Surrogate-model predictions for possibly hypothetical materials (not first-principles results):

β-AlGaO₃/β-Al₀.₂₅In₀.₂₅Ga₁.₅O₃ heterostructure grown on β-Al₀.₅Ga₁.₅O₃(001) / an ML model of a dielectric-dependent hybrid + SOC (remark: this method failed a lab check) / electron barrier from the first layer into the second: -0.96 eV
(100) Hf₂KSe₆Y surface (space group P2₁/c, monoclinic) / ML-r2SCAN+rVV10 / ionization energy: 3.67 eV
ML WSe₂ channel with an a-Hf₀.₇Er₀.₃O₁.₅₉N₀.₁₈ dielectric / ML-r2SCAN with hybrid band edges (remark: a learned potential made the glass; this method failed a lab check; 4f levels left out) / electron barrier: 1.97 eV
GeMnO₄ (space group I4₁md, tetragonal) / ML-HSE / formation energy: -1.69 eV per atom
cubic CoAl₂O₄(110) contacted by tetragonal TiAlN₂(001) [rock salt (100)] / ML-r2SCAN+rVV10 with HSE06 band edges (remark: this method failed a lab check) / electron barrier: 2.29 eV
a-SiS (atomic ratio Si:S = 34:66) / ML-r2SCAN+rVV10 (remark: a learned potential made the glass) / density: 2.05 g/cm³
orthorhombic Sr₂Ta₂O₇(010)/cubic InP(100) heterojunction, fit 2 / ML-r2SCAN+rVV10 with HSE06 band edges / valence offset (film less substrate): -3.20 eV
(301) Cu₄MgO₃ surface (space group P2, monoclinic), from the bulk band edges / ML-r²SCAN / ionization energy: 4.57 eV
a-GeAsTe (atomic ratio Ge:As:Te = 25:20:55) / ML-r2SCAN+D3 (remark: a learned potential made the glass) / formation energy: 0.09 eV/atom
A15 W, Ag in dilute solid solution / ML-r²SCAN / heat of solution from its element: 2.36 eV
Ti (space group P6₃/mmc, hexagonal), Th in dilute solid solution / ML-r²SCAN / heat of solution from its element: 1.05 eV
AgSSeSn (space group P4mm, tetragonal) / ML-r2SCAN+rVV10 / predicted band gap: 0.00 eV
Lu2Cr7N9 (space group R-3) / ML-r2SCAN, quasi-harmonic to first order / mean linear thermal expansion at 300 K by r2SCAN: 6.1 10⁻⁶/K
amorphous FeBP alloy (atomic ratio Fe:B:P = 64:12:24) / ML-r²SCAN (remark: a learned potential made the glass) / density: 6.68 g/cm³
Ca₃NiO₉Ta₂ (space group I4̄m2, tetragonal), neutral oxygen monovacancy (VO), O-rich / ML-r²SCAN / formation energy: 5.77 eV
a-SiO₂/a-HfO₂ (Te oxide layer, 10.9×10¹⁴ cations cm⁻²) / ML-r²SCAN (remark: a learned potential made the glass; this method failed a lab check; the HfO2 is largely crystalline) / threshold shift: -0.913 V
BaCd₂Sb₂ (space group Pnma, orthorhombic), antimony monovacancy (VSb) / ML-HSE (remark: further charges may be stable) / transition level above valence band (+1/0): 0.37 eV
(102) Cs₂Cu₂STe surface (space group Pmmn, orthorhombic) / ML-r²SCAN / surface energy: 0.17 J/m²
cubic Ge(111) contacted by CsCl-type YAg(110) / ML-r2SCAN+rVV10 with HSE06 band edges (remark: this method failed a lab check) / electron barrier: 0.51 eV
SrBaMgAs2 (space group Cmc21), neutral Ba vacancy, Ba-rich / ML-r2SCAN+rVV10 / formation energy: 4.77 eV
GaN(101̄0)/Ir interface / ML-r2SCAN with HSE06 band edges (remark: this method failed a lab check) / electron barrier: 1.48 eV
(103) OsScZr surface (space group Imma, orthorhombic) / ML-r²SCAN / work function: 3.48 eV
stack of two MnCl₂ monolayers / ML-r2SCAN+rVV10 (remark: this method failed a lab check) / work of separation: 0.188 J/m²
(021) GeO₃Ra surface (space group C2/c, monoclinic) / an ML model of the study of adsorption in HSE06+D4 (starting from r2SCAN's structures) / adsorption energy of OH by HSE06+D4: 1.67 eV